Machine-learning estimates, not calculations

4H-SiC, Cl on C's site next to Ti on Si's site
functional: estimated HSE06
binding energy for Cl_C(0) + Ti_Si(0) → Cl_C–Ti_Si(0): 1.44 eV